ML-HSE06, on the structure from r2SCAN+U gives the silver zinc fluoride Ag4ZnF6 (P4/mnc) a high-frequency relative permittivity of 3.00.
ML-r2SCAN+rVV10 predicts that a Ta2Se contact to 1L-WSi2N4 has an unrelaxed separation energy per unit area of 0.35 J m⁻².